Estimates for ideal, clean interfaces

{"formula": "R-3 ZnGeO3(0001) on P63/mmc AgCoO2(0001)", "xc": "ML-predicted r²SCAN+rVV10", "separation work [J/m²]": 1.25}
{"formula": "GeSe(100) (Pnma) deposited on PtS₂(0001) (P3̄m1)", "xc": "ML-predicted r²SCAN+rVV10", "separation work [J/m²]": 0.33}
{"formula": "TaSi₂(0001) (P6₄22) deposited on MgGeP₂(110) (I4̄2d)", "xc": "ML-predicted r²SCAN+rVV10", "remark": "this method failed a lab check: work of separation", "separation work [J/m²]": 1.88}
{"formula": "Ru₅Si₃(010) (Pbam) deposited on YbSi₂(101̄1) (P6/mmm)", "xc": "ML-predicted r²SCAN+rVV10", "separation work [J/m²]": 3.79}
{"formula": "Pt₂Si₃(101̄0) (P6₃/mmc) deposited on SnSe(010) (Cmcm)", "xc": "ML-predicted r²SCAN+rVV10", "remark": "this method failed a lab check: work of separation", "separation work [J/m²]": 0.66}
{"formula": "RuAl(111) (Pm3̄m) deposited on TiSi₂(021) (Cmcm)", "xc": "ML-predicted r²SCAN+rVV10", "separation work [J/m²]": 4.91}
{"formula": "P6/mmm TaB2(10-11) on P-6m2 MoC(10-10)", "xc": "ML-predicted r²SCAN+rVV10", "separation work [J/m²]": 3.82}
{"formula": "P63/mmc Dy(10-11) on I4/m Ta4N5(001)", "xc": "ML-predicted r²SCAN+rVV10", "separation work [J/m²]": 3.01}